{"formula": "LaCu8Ga4", "sg": "I4/mmm", "xc": "ML-DFT (r2SCAN)", "λ × ρ_0 [×10⁻¹⁶ Ω m²]": 14}
{"formula": "BaAl2Se4", "sg": "P41212", "xc": "ML-r2SCAN+rVV10", "predicted dE_g^dir/d ln V [eV]": 0.1}
{"formula": "Li2CoIrPd", "sg": "P4mm", "xc": "ML-DFT (r2SCAN)", "density [g cm⁻³]": 9}
{"formula": "Ca3Ir7Ga2", "sg": "R-3m", "xc": "ML-DFT (r2SCAN)", "elastic constant C33 [GPa]": 300}
{"formula": "YOF(0001) (R-3m) with a FeSn(0001) (P6/mmm) overlayer", "xc": "ML-r2SCAN+rVV10 with HSE06 band edges", "remark": "this method failed a lab check", "p-type Schottky barrier [eV]": 3.6}
{"formula": "Cs21Rb3Mn8I40", "sg": "I4/m", "xc": "ML-r2SCAN+U+rVV10 shifted to the HSE06 gap", "photon energy hν at the 10 per micron onset of direct absorption [eV]": 4.7}
{"formula": "Y4Fe16Sb3Au", "sg": "F-43m", "xc": "ML-DFT (r2SCAN)", "plasmonic quality factor −ε_1/ε_2 at 633 nm": 0.1}
{"formula": "K3AlF6", "sg": "P21/c", "xc": "ML-r2SCAN with spin–orbit coupling", "conduction-band spin splitting [meV]": 0}